Formula	Functional	Remark	Result
amorphous Ge55Sb45 oxide	ML-DFT (r2SCAN)	a learned potential made the glass	static k value 9.6
melt-quenched amorphous Zr₁₅.₉Sr₁₅.₁La₈.₈O₆₀.₂	ML-r2SCAN with HSE06's shift	a learned potential made the glass; this method failed a lab check	estimated Tauc band gap 5.13 eV